Machine-learning estimates, not calculations

| formula | method | work of separation [J/m²] |
|---|---|---|
| tetragonal Nb5Si3(101)/tetragonal Nb5Te4(100) stack | ML-predicted r²SCAN+rVV10 | 1.7 |
| Fm-3m CoSi2(111) on P-3m1 SiTe2(0001) | ML-predicted r²SCAN+rVV10 | 1.2 |